Surrogate-model predictions for possibly hypothetical materials (not simulated directly):

When Y2Al2Cu (space group P4/mbm) is calculated with ML-r²SCAN, the elastic constant (C44) is 61 GPa.

When CaMnGe2Se6 (space group C2/c) is calculated with ML-r2SCAN+U, the highest phonon frequency is 310 cm-1.

When SrBa3Sn2 intermetallic (space group Pmc21) is calculated with ML-r²SCAN, the hole polaron mass is 0.36 m_e.

We ran ML-r²SCAN on Co2NiGa3 (space group P4/mmm) and found that its volume is 12 Å³ per atom.

We ran ML-r2SCAN+rVV10 on Li8Ge2TeSe7 (space group P21/m) and found that its bulk over shear modulus is 2.1.

When Cu2AuB3 (space group P-3m1) is calculated with ML-r²SCAN, the density is 10 g/cm³.

When Al3Ga3Te6Se5 (space group P-1) is calculated with ML-r2SCAN+rVV10 and r2SCAN, the hole polaron binding is 25 meV.

We ran ML-r2SCAN+rVV10 with HSE06 band edges on a film of tetragonal barium tritelluride (100) on tetragonal lanthanum oxychloride (001) and found that its conduction offset (film less substrate) is -2.1 eV.

We ran ML-r²SCAN on Tb2Pd(SO4)2(TeO3)2 (space group P-1) and found that its transverse sound speed is 2.3 km/s.

When the copper vanadium oxide Cu3V2O8 (space group Cmce) is calculated with ML-r²SCAN, the hole polaron mass is 4 m_e.

We ran ML-r2SCAN+rVV10 shifted to the HSE06 gap on Li2BePuCl8 (space group P2/m) and found that its refractive index at long wavelengths is 1.8.

When ZrAgIn11 intermetallic (space group C2/m) is calculated with ML-r²SCAN, the interband ε2 (3 eV) is 14.